{"compound": "LaScHf2O7", "space_group": "Imma, orthorhombic", "system": "temperature: 300", "method": "ML-r2SCAN", "average lattice thermal conductivity κ_L at room temperature without isotope scattering (Boltzmann transport equation, r2SCAN) [W/m-K]": 2.01}